Surrogate-model predictions

| Compound | Method | Remark | Work of separation [J/m²] |
|---|---|---|---|
| ZrRu(110) (Pm-3m)/Mo$_2$N(001) (I4$_1$/amd) junction | ML-r2SCAN+rVV10 | - | 3.79 |
| Pm-3m LuMg(111) on Fm-3m ScS(100) | ML-r2SCAN+rVV10 | - | 1.22 |
| NbP(001) (I4$_1$md)/TaSe$_3$(001) (P2$_1$/m) junction | ML-r2SCAN+rVV10 | - | 2.62 |
| Fm-3m ScS(100) on R-3m KErS2(10-14) | ML-r2SCAN+rVV10 | this method failed a lab check: work of separation | 0.65 |
| CuSe$_2$(101) (Pnnm)/CdAs$_2$O$_6$(10-11) (P-31m) junction | ML-r2SCAN+rVV10 | this method failed a lab check: work of separation | 0.3 |
| CoB(110) (Pnma)/Mo$_2$N(001) (I4$_1$/amd) junction | ML-r2SCAN+rVV10 | - | 3.98 |
| AlTi$_4$N$_3$(0001) (P6$_3$/mmc)/TbHg(100) (Pm-3m) junction | ML-r2SCAN+rVV10 | - | 3.4 |
| TiAl$_3$(001) (I4/mmm)/ZnCr$_2$O$_4$(100) (Fd-3m) junction | ML-r2SCAN+rVV10 | this method failed a lab check: work of separation | 2.92 |
| Ti$_2$AlC(0001) (P6$_3$/mmc)/LuS(100) (Fm-3m) junction | ML-r2SCAN+rVV10 | - | 2.41 |
| NiF$_2$(100) (P4$_2$/mnm)/FeSi(110) (P2$_1$3) junction | ML-r2SCAN+rVV10 | - | 0.84 |
| DyNiSb(110) (F-43m)/AlSb(110) (F-43m) junction | ML-r2SCAN+rVV10 | - | 1.68 |
| TiCoSb(110) (F-43m)/MgF$_2$(101) (P4$_2$/mnm) junction | ML-r2SCAN+rVV10 | - | 0.68 |